Approximate values from a learned model for possibly hypothetical materials:

formula, space group, functional, predicted band gap [eV]
Lu3I2BrF12, P212121, ML-r²SCAN+rVV10, 2.45